Estimates from a network trained on simulations for real and hypothetical materials (not first-principles results):

crystal, symmetry, system, theory, result
Rh3Sn2Al, P-62m, (0001) surface, ML-r²SCAN, γ_surf 1.4 J/m^2
BaMn3V2O8(OH)2, R-3m, -, ML-r2SCAN+U, effective hole mass 7 m_0